Estimates, from a fitted model

For each compound: ML-estimated band gap [eV]; ML-estimated shear modulus G [GPa]; ML-estimated incompressibility [GPa]
NaCsGe₂O₅: 4.85 23 44
Pt₀.₉₅Fe₀.₀₅Ge₃S₈: 1.94 17 24
Bi₂BaTe₄: 0.27 18 33
Al₀.₃₃CuGa₀.₆₇Te₂: 1.47 25 52
CdAl₂Se₃.₉₂S₀.₀₈: 3.05 21 43
Rb₃P (trirubidium phosphide): 0.87 5.3 14
ZnMg₂SbP: 0.80 28 53
Bi₂Ag₂Ga₂Se₃Cl₈: 2.11 10 25
BaLiP₀.₂₅As₀.₇₅: 1.36 27 37
PdSe₀.₈Te₀.₂O₃: 2.37 15 30
CsLuCd0.08Zn0.92Te3: 1.75 13 21
CsPbI₀.₄₇Br₂.₅₃: 2.28 7.4 14
V₂Sr₄Te₆S₂₁: 1.51 14 29
Co₅Li₃Na₄Se₁₀S₂₄: 1.58 13 24
AgRb₃Te₃: 1.18 7.7 16
Ba₀.₈₄Sr₀.₁₆Si₂: 1.21 28 36
Cs₂ZnSn₁.₅Si₁.₅Se₈: 2.23 11 19
PtCo₄O₆: 1.84 68 200
GaZnAsS: 2.12 39 75
Cr₃YbRb₃O₁₂ (#9): 1.80 14 31
ZrRbGeIO₃: 3.01 23 40
Y₂SCl₄: 4.37 17 38
CrSnSe3: 0.68 20 41
KTeCdO₃F (#187): 4.09 17 39
Nb₀.₀₂Ta₁.₉₈PdS₆: 0.80 27 49
Ge₀.₆₃SSn₀.₃₇: 1.38 21 37
RbAs15: 1.12 16 25
Os₀.₇Ru₀.₃Sb₂: 0.20 80 130
CaSn3S4: 1.17 24 45
MgIn4Sb4Se: 0.55 20 45
K₁.₀₆Rb₀.₉₄Zn₃Se₄: 2.88 15 29
ZrNa₂S₃: 2.80 26 41